Cd3Mo2O8(OH)2 (P-1); ML-r2SCAN+U; Young's modulus 53 GPa